Estimated by a model fitted to DFT

{"formula": "P-3m1 TiTe2(0001) on I41md NbP(001)", "xc": "surrogate r²SCAN+rVV10", "work of separation [J/m²]": 2.11}
{"formula": "P6/mmm SrPd5(10-10) on I41/a HfGeO4(001)", "xc": "surrogate r²SCAN+rVV10", "remark": "this method failed a lab check: work of separation", "work of separation [J/m²]": 1.29}
{"formula": "SrHfO3 (010)/ZnGeAs2 (100)", "xc": "surrogate r²SCAN+rVV10", "work of separation [J/m²]": 1.24}
{"formula": "Co2FeAl (110)/PtSi (011)", "xc": "surrogate r²SCAN+rVV10", "work of separation [J/m²]": 3.41}
{"formula": "Ni3N (11-21)/TiGe2 (111)", "xc": "surrogate r²SCAN+rVV10", "work of separation [J/m²]": 3.09}
{"formula": "SrPd5 (11-21)/HoRh (110)", "xc": "surrogate r²SCAN+rVV10", "work of separation [J/m²]": 2.99}
{"formula": "P63/mmc Os(10-10) on F-43m GaAs(100)", "xc": "surrogate r²SCAN+rVV10", "remark": "this method failed a lab check: work of separation", "work of separation [J/m²]": 3.04}
{"formula": "Fm-3m Ag(111) on Pnma LaInO3(110)", "xc": "surrogate r²SCAN+rVV10", "remark": "this method failed a lab check: work of separation", "work of separation [J/m²]": 0.86}
{"formula": "Fm-3m Co2MnSn(100) on R-3m RbDyO2(0001)", "xc": "surrogate r²SCAN+rVV10", "remark": "this method failed a lab check: work of separation", "work of separation [J/m²]": 0.51}
{"formula": "Ti(0001) on Ta2Si(112) (CuAl2 structure)", "xc": "surrogate r²SCAN+rVV10", "remark": "this method has passed no lab check, and failed one on pairs that react", "work of separation [J/m²]": 4.65}
{"formula": "MgH2 (100)/RbDyO2 (10-14)", "xc": "surrogate r²SCAN+rVV10", "work of separation [J/m²]": 0.57}
{"formula": "BiAlO3 (11-20)/Ga2AsP (100) [zincblende (110)]", "xc": "surrogate r²SCAN+rVV10", "work of separation [J/m²]": 1.52}
{"formula": "Hf (0001) on top of CaF2 (110)", "xc": "surrogate r²SCAN+rVV10", "remark": "this method failed a lab check: a work of adhesion's change between two substrates", "work of separation [J/m²]": 0.97}
{"formula": "Rb2Se (111)/Sr3SiO5 (110)", "xc": "surrogate r²SCAN+rVV10", "work of separation [J/m²]": 0.77}
{"formula": "Ir3Si4 (100)/YPt3 (100)", "xc": "surrogate r²SCAN+rVV10", "work of separation [J/m²]": 4.59}
{"formula": "Ti2O (10-10)/MoSe2 (0001)", "xc": "surrogate r²SCAN+rVV10", "remark": "this method failed a lab check: work of separation", "work of separation [J/m²]": 1.95}
{"formula": "Pd7Se4 (010)/CaZnF4 (001)", "xc": "surrogate r²SCAN+rVV10", "remark": "this method failed a lab check: work of separation", "work of separation [J/m²]": 0.42}
{"formula": "HoTe (100)/Cs2P3 (001)", "xc": "surrogate r²SCAN+rVV10", "remark": "this method failed a lab check: work of separation", "work of separation [J/m²]": 0.23}
{"formula": "Fm-3m HfC(100) on I4/m Ga2Te5(100)", "xc": "surrogate r²SCAN+rVV10", "remark": "this method failed a lab check: work of separation", "work of separation [J/m²]": 0.6}
{"formula": "AlInP2 (112) [zincblende (110)]/ZnSiAs2 (110)", "xc": "surrogate r²SCAN+rVV10", "work of separation [J/m²]": 1.89}
{"formula": "P63/mmc La(0001) on Pm-3m TbHg(110)", "xc": "surrogate r²SCAN+rVV10", "work of separation [J/m²]": 2.1}
{"formula": "Zr5Si3 (10-10)/Ta3Al2C (110)", "xc": "surrogate r²SCAN+rVV10", "work of separation [J/m²]": 3.7}
{"formula": "Im-3m K(110) on P2/c ZnWO4(110)", "xc": "surrogate r²SCAN+rVV10", "remark": "this method failed a lab check: work of separation", "work of separation [J/m²]": 1.58}
{"formula": "Bi (01-12)/BaSrTi2O6 (100) [perovskite (110)]", "xc": "surrogate r²SCAN+rVV10", "remark": "this method failed a lab check: work of separation", "work of separation [J/m²]": 0.52}
{"formula": "Pt2Si (112)/CeO2 (111)", "xc": "surrogate r²SCAN+rVV10", "remark": "this method failed a lab check: work of separation", "work of separation [J/m²]": 1.28}
{"formula": "Li (110) on top of O-terminated PdCoO2 (0001)", "xc": "surrogate r²SCAN+rVV10", "remark": "this method has passed no lab check, and failed one on pairs that react", "work of separation [J/m²]": 5.26}
{"formula": "AgCd2GaS4 (010)/CaO (100)", "xc": "surrogate r²SCAN+rVV10", "work of separation [J/m²]": 0.63}
{"formula": "Ce(001) on ZrSi(210) (FeB structure)", "xc": "surrogate r²SCAN+rVV10", "remark": "this method has passed no lab check, and failed one on pairs that react", "work of separation [J/m²]": 2.32}
{"formula": "Ni (110)/TaSi2 (10-11)", "xc": "surrogate r²SCAN+rVV10", "work of separation [J/m²]": 5.01}
{"formula": "P4132 Ta3Al2C(110) on P-3m1 NiTe2(0001)", "xc": "surrogate r²SCAN+rVV10", "work of separation [J/m²]": 2.06}
{"formula": "Im-3m Fe(111) on Fm-3m Ag(110)", "xc": "surrogate r²SCAN+rVV10", "work of separation [J/m²]": 2.47}
{"formula": "V3Sn (100)/Pd (100)", "xc": "surrogate r²SCAN+rVV10", "work of separation [J/m²]": 4.41}